Estimated by a model fitted to DFT

formula & theory & remark & W_sep [J/m²] \\
\hline
fcc Cu(110) grown on cubic Tl2PtCl6(110) & surrogate r²SCAN+rVV10 & this method failed a lab check: work of separation & 1.37 \\
NaCl-type ThP(100) grown on orthorhombic CaZrO3(010) & surrogate r²SCAN+rVV10 & this method failed a lab check: work of separation & 1.89 \\